Crystal, Symmetry, Method, Remark, Result
"Mg3NF3(100) [Pm-3m]/germanium(100) [Fd-3m] interface, fit 2", -, ML-r2SCAN+rVV10 with HSE06 band edges, -, valence offset (film less substrate) -3.49 eV
SiC0.471 glass (2.487 g/cc), -, ML-r2SCAN+rVV10, a learned potential made the glass, Young's modulus 168 GPa
"lanthanum yttrium oxide (110) [Pnma]/molybdenum diselenide (0001) [P6_3/mmc] interface, fit 2", -, ML-r2SCAN+rVV10 with HSE06 band edges, -, valence offset (film less substrate) -0.53 eV
SrLaZn2Fe2 (10-1) surface, No. 10, ML-r2SCAN meta-GGA, -, work function 2.90 eV
crystalline W3ZrN4 on amorphous ZrO2, -, ML-r2SCAN meta-GGA, a learned potential made the glass; this method failed a lab check, effective work function 4.24 eV
NaZn3GaS5, No. 1, ML-r2SCAN+rVV10, -, mean lattice thermal conductivity with one isotope of each element at 300 K by the Boltzmann equation in r2SCAN 6.3 W/(m K)
1L α-In2Se3 (octahedral indium down) on a rhodium(100) electrode, -, ML-r2SCAN+rVV10, -, unrelaxed work of separation 3.63 J/m²
YBiSe3 (203) surface, No. 1, ML-r2SCAN meta-GGA, -, surface energy 0.37 J/m²